Q: What does ML-r2SCAN+rVV10 on a learned potential's paths give for migration of the aluminum vacancy in rhombohedral Al$_2$S$_3$ in R32, #155 (ion charge: 3, path: the easiest)?
A: The migration energy barrier is 0.88 eV.

Q: What does ML-r2SCAN+rVV10 give for CoSe in bilayer form (remark: this method failed a lab check)?
A: The work of adhesion (W$_{ad}$) is 0.380 J m-2.

Q: What does ML-r2SCAN+rVV10 give for In$_2$O$_3$-P$_2$O$_5$ glass (27 mol% P$_2$O$_5$, balance In$_2$O$_3$) (remark: a learned potential made the glass)?
A: The Young's modulus of elasticity is 87 GPa.

Task: estimate the ML-r2SCAN+rVV10 with HSE06 band edges result for a tetragonal Mo$_5$Si$_3$(110) contact on rhombohedral LaAlO$_3$(10$\bar{1}$4) (remark: this method failed a lab check).
Answer: n-type barrier height 1.25 eV

Q: What does ML-r2SCAN+rVV10 with HSE06 band edges give for zircon-type NbBO$_4$(100) deposited on layered hexagonal MgMoN$_2$(10$\bar{1}$2)?
A: The valence band offset of NbBO$_4$ with respect to MgMoN$_2$ is -3.40 eV.

Task: estimate the ML-r²SCAN result for PbO/WO$_3$-doped TiO$_2$ glass (11 mol% PbO and 5 mol% WO$_3$) (remark: a learned potential made the glass).
Answer: dielectric constant κ (static) 31.3

Task: estimate the ML-r²SCAN result for ScNi$_2$/ZnSe(001).
Answer: interfacial energy γ -0.02 J m-2

Task: estimate the ML-r2SCAN with HSE06's shift result for amorphous In30Te70 (remark: a learned potential made the glass; this method failed a lab check).
Answer: estimated band gap energy by the Tauc method 0.85 eV